Formula  Functional  Remark  Unrelaxed W_sep [J/m²]
Ti3Si on a SiO2 substrate  ML-DFT (r2SCAN)  a learned potential made the glass  2.3